Surrogate-model predictions

- InBi (001)/W2C (111): ML-estimated r²SCAN+rVV10 work of separation 2.35 J/m²
- NbC (100)/Cd (10-10): ML-estimated r²SCAN+rVV10 work of separation 1.14 J/m²
- Ru (0001)/Mg3Sb2 (0001): ML-estimated r²SCAN+rVV10 (remark: this method failed a lab check: work of separation) work of separation 2.02 J/m²
- HfRu (110)/Zr5Ge3 (10-10): ML-estimated r²SCAN+rVV10 work of separation 4.09 J/m²
- Fm-3m Ca(110) on Pm-3m KZnF3(110): ML-estimated r²SCAN+rVV10 (remark: this method failed a lab check: work of separation) work of separation 1.95 J/m²
- I4/mmm MoSi2(001) on Fm-3m SrO(100): ML-estimated r²SCAN+rVV10 (remark: this method failed a lab check: work of separation) work of separation 1.02 J/m²
- Ti6O (0001)/HfSi2 (010): ML-estimated r²SCAN+rVV10 work of separation 5.23 J/m²
- Ru5Si3 (110)/IrO2 (100): ML-estimated r²SCAN+rVV10 work of separation 3.22 J/m²
- CuCrO2 (1-102)/SrO (100): ML-estimated r²SCAN+rVV10 work of separation 0.72 J/m²
- Cu (100)/BaMg2Sb2 (0001): ML-estimated r²SCAN+rVV10 (remark: this method failed a lab check: work of separation) work of separation 1.53 J/m²
- LiI (100)/MoO3 (100): ML-estimated r²SCAN+rVV10 work of separation 0.25 J/m²
- Im-3m W(100) on Pm-3m YbIn(100): ML-estimated r²SCAN+rVV10 work of separation 3.43 J/m²
- LiGa (110)/CuGaO2 (01-12): ML-estimated r²SCAN+rVV10 (remark: this method failed a lab check: work of separation) work of separation 1.31 J/m²
- HfGeTe4 (010)/Na3OCl (110): ML-estimated r²SCAN+rVV10 work of separation 0.35 J/m²
- WTe2 (001)/Au (110): ML-estimated r²SCAN+rVV10 work of separation 0.93 J/m²
- TiIr3 (110)/ScPd3 (111): ML-estimated r²SCAN+rVV10 work of separation 3.84 J/m²
- FePd (101)/Mg3Sb2 (10-11): ML-estimated r²SCAN+rVV10 (remark: this method failed a lab check: work of separation) work of separation 1.54 J/m²
- Pt(001) on ZrSi(210) (FeB structure): ML-estimated r²SCAN+rVV10 (remark: this method has passed no lab check, and failed one on pairs that react) work of separation 4.53 J/m²
- P42/mnm Ti2N(110) on I41md TaAs(103): ML-estimated r²SCAN+rVV10 work of separation 3.32 J/m²
- LaMg (110)/SrTl (111): ML-estimated r²SCAN+rVV10 work of separation 1.39 J/m²
- HgCdTe2 (001) [zincblende (100)]/RbF (100): ML-estimated r²SCAN+rVV10 work of separation 0.24 J/m²
- Be (10-10)/hexagonal La (0001): ML-estimated r²SCAN+rVV10 work of separation 2.99 J/m²
- P4/nmm WO3(001) on Fm-3m Cs2ZrCl6(100): ML-estimated r²SCAN+rVV10 work of separation 0.15 J/m²
- Ta2Se (001)/rhombohedral Ga2O3 (10-11): ML-estimated r²SCAN+rVV10 (remark: this method failed a lab check: work of separation) work of separation 0.57 J/m²